Surrogate-model predictions

At the surrogate r2SCAN+rVV10 level, TiAl (101)/SrNb4O6 (001) shows an ideal work of separation of 1.66 J m⁻².
At the surrogate r2SCAN+rVV10 level, Ba3V2O8 (0001)/BeF2 (10-10) shows an ideal work of separation of 0.49 J m⁻².
According to surrogate r2SCAN+rVV10, Os (0001)/Th2N2Te (103) (remark: this method failed a lab check: work of separation) has an ideal work of separation of 2.08 J m⁻².
At the surrogate r2SCAN+rVV10 level, Cu3Au (100)/TiAl3 (101) shows an ideal work of separation of 3.47 J m⁻².
According to surrogate r2SCAN+rVV10, LiGa (100)/TiO2 (101) (P42/mnm) (remark: this method failed a lab check: work of separation) has an ideal work of separation of 1.47 J m⁻².
At the surrogate r2SCAN+rVV10 level, Pnnm Pd2B(010) on I-42d CuGaS2(101) (remark: this method failed a lab check: work of separation) shows an ideal work of separation of 1.72 J m⁻².
At the surrogate r2SCAN+rVV10 level, Fm-3m HfO2(110) on R-3c AlF3(10-14) shows an ideal work of separation of 1.15 J m⁻².
At the surrogate r2SCAN+rVV10 level, CaPtO3 (011)/KSnAs (10-10) shows an ideal work of separation of 1.57 J m⁻².
According to surrogate r2SCAN+rVV10, Pd (111) on TiSi-terminated Ti5Si3 (10−11) (Mn5Si3 structure) (remark: this method has passed no lab check, and failed one on pairs that react) has an ideal work of separation of 4.54 J m⁻².
According to surrogate r2SCAN+rVV10, La (001) on WO3 (−101) (monoclinic tungsten trioxide structure) (remark: this method failed a lab check: a work of adhesion's change between two substrates) has an ideal work of separation of 2.16 J m⁻².
At the surrogate r2SCAN+rVV10 level, Pt6Si5 (001)/CaCrO4 (110) (remark: this method failed a lab check: work of separation) shows an ideal work of separation of 0.98 J m⁻².
According to surrogate r2SCAN+rVV10, Pd(111) on Y-ended YB2(0001) (aluminium diboride structure) (remark: this method has passed no lab check, and failed one on pairs that react) has an ideal work of separation of 4.4 J m⁻².
At the surrogate r2SCAN+rVV10 level, MnPd (001)/Cr5B3 (001) shows an ideal work of separation of 5.82 J m⁻².
According to surrogate r2SCAN+rVV10, Na (110) on Ti-terminated Ti5Si3 (0001) (Mn5Si3 structure) (remark: this method has passed no lab check, and failed one on pairs that react) has an ideal work of separation of 1.09 J m⁻².
According to surrogate r2SCAN+rVV10, YbIn (111)/TiSi2 (001) (Fddd) has an ideal work of separation of 2.15 J m⁻².
According to surrogate r2SCAN+rVV10, RuAl (110) on LiF (001) (rock salt structure) (remark: this method failed a lab check: a work of adhesion's change between two substrates) has an ideal work of separation of 0.35 J m⁻².